bilayer VTe2; ML-r²SCAN+rVV10 (remark: this method failed a lab check); reversible work of separation per unit interface area 0.361 J m⁻²